We note that Y6TeO12 has an ML-estimated C13 of 90 GPa. Bear in mind that Sr(HS)2 has an ML-estimated C_13 of 13.7 GPa.